Estimates, from a fitted model

# ML-estimated Debye temperature [K]; ML-estimated thermal conductivity [W/(m K)]; ML-estimated formation enthalpy [eV/atom]
BaRh$_{1.7}$Mo$_{0.3}$ is 160, 6.4, -0.23
Hf$_5$Ge$_{2.66}$Ru$_{0.34}$ [#193] is 281, 7.7, -0.78
Al$_3$As$_{12}$In$_{10}$Sb is 261, 5.1, -0.34
La$_3$P$_{13}$Pt$_4$ is 361, 4.15, -0.9
Ba$_{0.22}$Sr$_{0.78}$LaNiO$_4$ is 387, 2.90, -2.7
CdAg2S2 is 189, 0.57, -0.36
NiYAs is 332, 9.2, -1.1
WGd$_3$I$_3$O$_6$ is 229, 1.38, -2.7